* Y3Al on amorphous ZrO2: ML-r²SCAN (remark: a learned potential made the glass) unrelaxed W_ad 4.41 J/m2
* MgCd2Sb2 (magnesium cadmium antimonide) (space group P-3m1, trigonal), (01-12) slab: ML-r2SCAN+rVV10 γ_surf 0.53 J/m2